These calculated values have been blurred a little, so none is exact.

The electron barrier from the lower sheet into the upper obtained with approximate r2SCAN+rVV10 with HSE06 band edges for BiBrTe on WSe2 is -0.7 eV.
The approximate r2SCAN+rVV10 with HSE06 band edges functional places the valence offset (film less substrate) for SiO2(110) (I-42d) on a LaBO3(101) (Pnma) substrate at -0.40 eV.
The predicted shift of the band offsets (In0.25Ga0.75N less GaN) for interfacial N-site As in the In0.25Ga0.75N/GaN(0001) heterostructure (2.85·10¹⁴ at./cm²), using approximate HSE06, is -0.2 eV.
As for the 2D heterostructure W0.75Mo0.25Te2/PtTeS (remark: unreliable, as it has next to no gap), the electron barrier from the lower sheet into the upper with approximate r2SCAN+rVV10 with HSE06 band edges comes out at about 0.90 eV.
For the migration barrier (in all three dimensions) for vacancy-assisted diffusion of substitutional P on As sites in cubic gallium arsenide (GaAs) (F-43m, cubic, zinc-blende, charge state -1), the approximate HSE06 value is about 2.03 eV.
According to approximate HSE06, the transition level below conduction band (0/-1) for C on Si's site next to a vacancy of N in β-Si3N4 (P63/m) (remark: C_Si–v_N can rearrange into a lower defect) equals 2.33 eV.
In the case of interstitial Mo diffusion in cubic BN (F-43m, cubic, zinc-blende, charge state +2), the migration barrier (in all three dimensions) from approximate r2SCAN is 1.8 eV.
